However they are worded, all statements below give machine-learned estimates of the named method's results, not calculations or measurements. Some random noise has been added.

For a defect pair in GeO2 (P3121) with Cu at a site normally held by Ge next to the Ti interstitial, the binding energy (separated minus paired, all defects neutral) at the surrogate HSE06 level of theory is 6.8 eV.
Going by surrogate HSE06, the neutral-state binding energy for the 1NN complex of the S monovacancy with the Zn_i defect in WS2 (P63/mmc) should be about 2.4 eV.
The surrogate HSE06 result for the binding energy (drop in energy from two distant neutral defects to one neutral pair) of Zr on the Zn sublattice next to Si on the O sublattice in ZnO (P63mc) is 1.06 eV.
With exchange and correlation described by surrogate HSE06, the neutral-pair binding energy for a pair of adjacent defects in β-Ga2O3 comprising the Li_Ga substitutional defect and the F_i defect is 1.68 eV.
Note that the surrogate HSE06 neutral binding energy (referenced to the two isolated neutral defects, positive if pairing is favoured) for substitutional Mn on the Ga site and the Si_N substitutional defect in adjacent positions in the wurtzite GaN lattice is 1.8 eV.
For the Be monovacancy with the Cd-on-Be substitution as its nearest neighbour in BeO (remark: all defects neutral), the defect-defect binding energy at the surrogate HSE06 level of theory is about 1.6 eV.
What does surrogate HSE06 give for the pair binding energy of a vacant Te site as a nearest neighbour of H at an interstitial site in ZnTe (remark: all defects neutral)? 2.3 eV.
The binding energy (cost of moving the two defects far apart, all species neutral) that surrogate HSE06 assigns to Li on the Zn sublattice directly beside Fe on the Zn sublattice in wurtzite ZnO is 3.2 eV.
[surrogate HSE06] The binding energy (drop in energy from two distant neutral defects to one neutral pair) for the nearest-neighbour pair of an interstitial Fe atom and a vacant O site in TiO2 (P42/mnm) is -0.3 eV.
For the Y_In substitutional defect and a vacancy left by a missing Ga atom side by side in InGaZnO4, the surrogate HSE06 defect-pair binding energy (all species neutral, positive for attraction) is -0.19 eV.
The surrogate HSE06 value of the pair binding energy (neutral charge states, negative if unbound) for Cl on the O sublattice next to a single Nb interstitial in GeO2 (P3121) is -0.1 eV.
With exchange and correlation described by surrogate HSE06, the pairing energy (isolated neutral defects minus neutral pair, positive if bound) for CdTe (F-43m) containing substitutional Sn on the Cd site and the Mn_i defect as nearest neighbours is 1.0 eV.
Within surrogate HSE06, the neutral-pair binding energy for a defect pair in bulk hexagonal BN with a vacancy on the B sublattice next to one Na atom in an interstitial position comes to 5.62 eV.
For the defect-defect binding energy of the first-neighbour pair formed by C at a site normally held by O and one Br atom in place of a host O atom in SiO2 (remark: all defects neutral), surrogate HSE06 yields about 3.9 eV.
[surrogate HSE06] The binding energy (cost of moving the two defects far apart, all species neutral) for a single Si atom replacing Ga and H at a site normally held by P on neighbouring sites in GaP (F-43m) is 1.63 eV.
The surrogate HSE06 functional places the pair stabilization energy (energy saved by combining two neutral defects into a neutral complex) for the P_S substitutional defect immediately neighbouring a single F interstitial in ZnS at 1.5 eV.
What does surrogate HSE06 give for the neutral binding energy (referenced to the two isolated neutral defects, positive if pairing is favoured) of the 1NN complex of Mo at a site normally held by Be with interstitial Li in wurtzite BeO? 0.3 eV.
The binding energy (drop in energy from two distant neutral defects to one neutral pair) that surrogate HSE06 assigns to substitutional C on the O site adjacent to Mn at a site normally held by Ti in tetragonal SrTiO3 is 2.7 eV.
